Please note that all values here are machine-learned estimates of the indicated method's results, not actual calculations or measurements. Some random noise has been added.

In this work, the relaxed separation work for the Cu(111)/MoO3(100) (molybdite type) junction incorporating Cl at a coverage of 0.20 ML (remark: this method failed a lab check: a work of adhesion's change between two substrates) at the ML-r2SCAN+rVV10 level is 0.68 J m-2.
Estimated binding energy Eb for neutral defects (energy cost of separating the pair) for a Sb atom occupying an O lattice site next to a Sb atom occupying an O lattice site (Sb(O)–Sb(O)) in α-tin monoxide (ML-hybrid DFT (HSE06)): 1.1 eV.
For reference, the ML-hybrid DFT (HSE06) binding energy E$_b$ for neutral pair from neutral constituents (> 0 is attractive) for indium-site strontium neighboring chromium in an interstitial position in ZB InP is about 1.69 eV.
For reference, the ML-hybrid DFT (HSE06) complex binding energy (energy cost of separating the pair) for neutral pair from neutral constituents for a fluorine–iron defect pair (F_{i}–Fe_{i}) in 2H-tungsten(IV) sulfide is about 2.04 eV.
With ML-r2SCAN+rVV10, the interfacial work of separation (both surfaces relaxed, impurity retained by the one that binds it more strongly) for Ta(110) on TiAl-terminated Ti3AlN(001) (antiperovskite type) with a sheet density of 7.4e14 B atoms per cm² between them (remark: this method has passed no lab check, and failed one on pairs that react) is 4.9 J m-2.
With ML-hybrid DFT (HSE06), the trapping energy (energy released when the neutral cluster binds one more neutral interstitial) for a single Ru interstitial added to the vacancy-centred B4V cluster in α-Ge is 3.7 eV.
This section concerns H on C's site next to interstitial Mn in C (Fd-3m), whose binding energy of the complex (neutral defects, energy released on pairing) in ML-hybrid DFT (HSE06) is 10.40 eV.
Note that the ML-DFT (r2SCAN) best-site segregation energy (interface minus semiconductor interior) for a single Ti interstitial sitting between the a-Mg0.8Al0.2O1.1 film and the Si(100) surface (remark: an idealized interface; a learned potential made the glass) is about -0.5 eV.
The ML-hybrid DFT (HSE06) result for the binding energy (positive if they attract) (between neutral defects) of the Ti_i–V_Cd complex in zinc-blende CdTe (F-43m) is about 3.83 eV.
For N-terminated TaN(0001) (tungsten carbide structure) coated with Na(110), with Al at a coverage of 1.50 ML at the boundary (remark: not checked against measurements), the work of separation (relaxed, with the impurity staying on whichever surface gives the lower energy) at the ML-DFT (r2SCAN) level of theory is about 1.1 J m-2.
